Calculated results with some random noise added

bcc W, interstitial He atoms | approximate r2SCAN | hopping barrier for long-range diffusion (in all three dimensions) 0.35 eV
crystalline InGaZnO4, with Ga and Zn ordered in rows, diffusing Na interstitials with charge +1 | approximate r2SCAN | migration barrier (along [0 1 0]) 0.53 eV
AlN, B_i carrying total charge +3, wurtzite | approximate r2SCAN | migration energy (within the (0 0 1) plane) 1.81 eV
BN, +2 state of the Zr interstitial, zinc-blende | approximate r2SCAN | migration barrier (in all three dimensions) 3.8 eV
orthorhombic Si2N2O, Ca on interstitial sites carrying total charge +2 | approximate HSE06 | kinetic barrier to long-range diffusion (along [0 0 1]) 0.75 eV
GaAs in F-43m, Si interstitial carrying total charge +2, zinc-blende | approximate r2SCAN | hopping barrier for long-range diffusion (in all three dimensions) 0.85 eV
LiTaO3 in R3c, F in interstitial configuration in the -1 charge state, rhombohedral | approximate r2SCAN | hopping barrier for long-range diffusion (in all three dimensions) 0.91 eV
monoclinic ZrO2, 0 state of mobile interstitial Fe, unpaired electrons: 2 | approximate r2SCAN | migration energy (within the (1 0 0) plane) 2.3 eV
silicon, Ga_Si–V_Si pair in charge state -1, unpaired electrons: 2 | approximate HSE06 | rate-limiting migration barrier (in all three dimensions) 1.05 eV
litharge-type SnO, Zn(i)^0 | approximate r2SCAN | long-range migration barrier (within the (0 0 1) plane) 0.21 eV
Ti in P63/mmc, Ga_Ti with a neighbouring V_Ti, hcp | approximate r2SCAN | rate-limiting migration barrier (within the (0 0 1) plane) 1.02 eV
ZnS, 0 state of Pd on interstitial sites, zinc-blende | approximate r2SCAN | activation energy for migration (in all three dimensions) 0.03 eV
ZnSe, Ca_int in charge state +2, zinc-blende | approximate r2SCAN | diffusion barrier (in all three dimensions) 0.72 eV
AlAs, Au atom at an interstitial site, q = +1, zinc-blende | approximate r2SCAN | energy barrier for diffusion (excluding formation) (in all three dimensions) 0.08 eV
GeO2 in P42/mnm, Cl_i carrying total charge +1, rutile | approximate r2SCAN | energy barrier for diffusion (excluding formation) (along [0 0 1]) 1.01 eV